Surrogate-model predictions

ML-HSE06 predicts that interstitial Fe paired with an extra, interstitial Mn atom in wurtzite ZnO (remark: shallow levels aren't counted) has a ε(+2/+1) − E_V of 1.53 eV.